ML estimates for materials that may not exist (not first-principles results).

With ML-r2SCAN meta-GGA, we obtain for CaZn11Li (C2/m) a g(E_F) of 0.270 per eV per atom.